These calculated values have been blurred a little, so none is exact

approximate HSE06 predicts that C on O's site next to interstitial H in Hf0.5Zr0.5O2 in hafnia's polar orthorhombic form, with Hf and Zr in alternate (001) planes has a binding energy (positive if they attract) (C_O(-2) + H_i(+1) → C_O–H_i(-1)) of 2.02 eV.